These calculated values have been blurred a little, so none is exact

Calculations on a complex of a Fe atom occupying a Ga site and Zr replacing a Ga atom in β-Ga2O3 with approximate HSE06 yield a binding energy in the neutral charge state of 0.3 eV.

With approximate HSE06, we obtain for a complex of the N interstitial and the F_O substitutional defect at nearest-neighbour separation in monoclinic HfO2 in P21/c (remark: F_O–N_i can rearrange into a lower defect; N_i can rearrange into a lower defect) a fixed-charge binding energy (q = +2) of -0.05 eV.

With approximate HSE06, we obtain for Cu on Zn's site next to interstitial H in wurtzite ZnO in P63mc a binding energy for all-neutral constituents of 1.38 eV.

With approximate HSE06, we obtain for the 1NN complex of Y at a site normally held by Zr with the Nb-on-Zr substitution in monoclinic ZrO2 (remark: the host may rearrange around Y_Zr(+1)) a binding energy (positive if they attract) (Fermi level at the host's own trapped hole's level) of 0.07 eV.

With approximate HSE06, we obtain for P on Si's site next to a vacancy of Si in beta-Si3N4 (remark: the host may rearrange around P_Si–v_Si(-2); P_Si–v_Si can rearrange into a lower defect; v_Si can rearrange into a lower defect) a complex binding energy, P_Si(+1) + v_Si(-3) → P_Si–v_Si(-2) of 2.26 eV.

Calculations on the first-neighbour pair formed by one C atom in an interstitial position and As on the Si sublattice in 4H-SiC in P63mc with approximate HSE06 yield an energy gain upon As_Si(+1) + C_i(+2) → As_Si–C_i(+3) of -1.16 eV.

With approximate HSE06, we obtain for a complex of a Bi atom occupying a Si site and an extra, interstitial Si atom in silicon a transition level for +3/+1 relative to the VBM of 0.28 eV.

With approximate HSE06, we obtain for the Al_Ge-N_O complex in α-quartz GeO2 in P3121 a binding energy (positive if they attract) (Al_Ge(0) + N_O(+1) → Al_Ge–N_O(+1)) of 1.97 eV.

Calculations on the Ag interstitial in charge state +2 in α-Al2O3 (unpaired electrons: 1) with approximate HSE06 yield a migration barrier (in all three dimensions) of 2.19 eV.

With approximate r2SCAN, we obtain for Ca interstitial [+2] in bulk 2H-WS2 (remark: r2SCAN's barrier changed by -0.29 eV from the smaller supercell to the larger, so it may not be converged in the cell's size) an energy barrier for diffusion (excluding formation) (within the (0 0 1) plane) of 1.68 eV.

With approximate HSE06, we obtain for O replacing a N atom paired with the N vacancy in BN in F-43m (remark: O_N–v_N(-2) can rearrange into a lower defect; O_N–v_N(-2) has rearranged away from the named sites; O_N–v_N can rearrange into a lower defect; at or just beyond a band edge in HSE06) a ε(0/-2) referenced to the valence band edge of 6.63 eV.

With approximate r2SCAN, we obtain for interstitial F atoms with charge -1 in HfSiO4 in I41/amd (zircon-type) an energy barrier for diffusion (excluding formation) (along [0 0 1]) of 0.71 eV.

With approximate HSE06, we obtain for a V_O vacancy in HfZrO4 in Pc (an ordered alloy) a location of ε(-1/-2) above the valence band edge of 4.96 eV.

With approximate HSE06, we obtain for carbon on the nitrogen site next to a Hf_Al substitution in 2H-AlN a transition level above valence band (0/-1) of 5.22 eV.

With approximate HSE06, we obtain for fluorine migration by the interstitial mechanism in ZnS in F-43m (zinc-blende, charge -1) a migration barrier (in all three dimensions) of 1.52 eV.

With approximate HSE06, we obtain for the Be-on-Ga substitution with the As_N substitutional defect as its nearest neighbour in alpha-GaN (remark: As_N–Be_Ga can rearrange into a lower defect) a binding energy of the neutral pair of 1.25 eV.

With approximate HSE06, we obtain for a complex of an Al atom occupying a Si site and a H interstitial in Si2N2O in Cmc21 a binding energy (positive if they attract) (Al_Si(-1) + H_i(+1) → Al_Si–H_i(0)) of 1.14 eV.

With approximate r2SCAN, we obtain for palladium hopping via vacancies in Cu in Fm-3m (fcc, on Cu's site, paired with a vacancy of Cu) an energy barrier for diffusion (excluding formation) (in all three dimensions) of 0.66 eV.

With approximate r2SCAN, we obtain for Au_i(+1) in MgO in Fm-3m (rock-salt) an energy barrier for diffusion (excluding formation) (in all three dimensions) of 0.65 eV.

Calculations on Ga on Si's site next to Hf on Si's site in alpha-quartz SiO2 in P3221 with approximate HSE06 (remark: Ga_Si–Hf_Si(+1) has rearranged away from the named sites; Ga_Si–Hf_Si(0) has rearranged away from the named sites; the host may rearrange around Ga_Si–Hf_Si(+1)) yield a (+1/0) level measured from the valence band maximum of -0.05 eV.

With approximate HSE06, we obtain for the first-neighbour pair formed by F occupying one S site and substitutional Se on the S site in 2H-MoS2 in P63/mmc (remark: F_S–Se_S(0) has its parts in two layers) a binding energy (positive if they attract) (F_S(0) + Se_S(0) → F_S–Se_S(0)) of -0.06 eV.

With approximate HSE06, we obtain for the first-neighbour pair formed by substitutional Si on the Ga site and one Sn atom in place of a host In atom in InGaZnO4 in P2/m (an ordered alloy) a binding energy when E_F lies at mid-gap of -0.59 eV.

With approximate HSE06, we obtain for the nearest-neighbour pair of the P_C substitutional defect and Mg occupying one C site in C in Fd-3m a pair binding energy at total charge 0 of 1.17 eV.

Calculations on the +1 state of the Ag interstitial in La2O3 in P-3m1 (hexagonal) with approximate HSE06 yield a hopping barrier for long-range diffusion (within the (0 0 1) plane) of 0.83 eV.